## KAlSb2 (Pnma), Sb on Al's site
ML-r2SCAN+rVV10 with HSE06 band edges results
remark: further charges may be stable
E(1+/0) - E_VBM: 0.29 eV

## W(110) on WSi2(001) (molybdenum disilicide structure)
ML-r2SCAN+rVV10 results
remark: this method failed a lab check
interfacial work of separation: 4.87 J/m²

## Ag6S2O7ClF3 (P3m1)
ML-r2SCAN results
bulk modulus K: 50.0 GPa

## monoclinic NbLi5O5 (C2/m), Al substitutional on O (Al_O)
ML-r2SCAN with HSE06 band edges results
remark: further charges may be stable
E(1+/0) - E_VBM: 3.67 eV

## orthorhombic GaRh3 (Pnma), (1 0 1)-oriented surface
ML-r2SCAN results
work function φ: 4.79 eV

## amorphous Sb62Te30S8
ML-r2SCAN+rVV10 results
remark: a learned potential made the glass
density (d): 5.84 g cm⁻³

## cubic SnCoTa (F-43m)
ML-HSE06 results
estimated bandgap: 1.58 eV

## amorphous Al2O3 covered by Hf3Zr
ML-r2SCAN results
remark: a learned potential made the glass
ideal work of separation with unrelaxed surfaces: 3.83 J/m²

## amorphous 38.1Al2O3-31.4Y2O3-30.5HfO2 (mol%)
ML-r2SCAN+rVV10 results
remark: a learned potential made the glass
density (d): 5.30 g cm⁻³

## tetragonal ordered Mg0.5Cd0.5Se (P-4m2)
ML-r2SCAN results
εs: 8.1

## SrRhIr2Ga4 (R-3m)
ML-r2SCAN results
bare plasma frequency ωpl: 4.02 eV

## trigonal AlCuTe2 (P32), (10-10)-oriented surface
ML-r2SCAN results
surface energy per unit area: 0.34 J/m²

## orthorhombic CdRaO2 (Pnma), (0 1 1)-oriented surface
an ML model of the study of adsorption in HSE06 (starting from r2SCAN's structures) results
F adsorption energy (HSE06): 0.49 eV

## tetragonal Pt6Pd3MnMg2 (P-4m2)
ML-r2SCAN results
heat of formation: -0.53 eV per atom

## monolayer GaTe on Ta2Se
ML-r2SCAN+rVV10 with HSE06 band edges results
remark: this method failed a lab check
Schottky barrier Φn: 0.37 eV

## orthorhombic Bi2InBa2F (P212121)
ML-r2SCAN+rVV10 results
electron effective mass m*: 0.245 m₀

## cubic Sm2CdO4 (Fd-3m)
ML-r2SCAN results
average LTC at 300 K excluding isotope scattering, from r2SCAN Boltzmann transport calculations: 9.2 W m⁻¹ K⁻¹

## PbHfO3/LaYO3 heterojunction on a (001) LaInO3 substrate
an ML model of a dielectric-dependent hybrid with spin–orbit coupling results
remark: this method failed a lab check
conduction band offset (LaYO3 relative to PbHfO3): 2.81 eV

## Sr2YO3F (P4/nmm)
ML-r2SCAN results
estimated bandgap: 3.98 eV

## orthorhombic MnBr2·H2O (Pnma), neutral O-site vacancy (V_O), O-rich limit
ML-r2SCAN+U+rVV10 results
E_f: 3.76 eV

## rhombohedral Ru3CoSb9Te3 (R-3)
ML-r2SCAN results
rigidity modulus: 64 GPa

## 1L ZrNCl/PtTe
ML-r2SCAN+rVV10 results
work of separation without relaxation: 0.23 J/m²

## Ca5Ge3 on diamond(001)
ML-r2SCAN with HSE06 band edges results
remark: this method failed a lab check
Schottky barrier Φn: 4.27 eV

## tetragonal Ga3CuCa (I-42m)
ML-PBEsol results
electrical resistivity at 300 K: 11.8 μΩ-cm